A fitted model's guesses for real and hypothetical materials.

crystal  method  remark  mass density (ρ) [g/cc]
melt-quenched amorphous Ga–Ge–S (27 at.% Ga, 14 at.% Ge and 59 at.% S)  ML-r²SCAN+rVV10  a learned potential made the glass  3.37
melt-quenched amorphous titanium tellurium oxide (Te/(Ti+Te) = 0.44)  ML-r²SCAN+rVV10  a learned potential made the glass  4.68
melt-quenched amorphous germanium silicon titanium oxide (Si/(Ge+Si+Ti) = 0.4, Ti/(Ge+Si+Ti) = 0.19)  ML-r²SCAN+rVV10  a learned potential made the glass  3.01
melt-quenched amorphous PYSiOx (P:Y:Si = 44:40:16)  ML-r²SCAN+rVV10  a learned potential made the glass  3.64
amorphous As28Nb72  ML-r²SCAN+rVV10  a learned potential made the glass  7.78
a-Fe–Al–B–P (83 at.% Fe, 5 at.% Al, 7 at.% B and 5 at.% P)  ML-DFT (r2SCAN)  a learned potential made the glass  7.15
melt-quenched amorphous Ge–As–Se–S (15 at.% Ge, 13 at.% As, 43 at.% Se and 29 at.% S)  ML-r²SCAN+rVV10  a learned potential made the glass  3.61
melt-quenched amorphous GaTiSnInOx (Ga:Ti:Sn:In = 58:22:16:4)  ML-r²SCAN+rVV10  a learned potential made the glass  5.29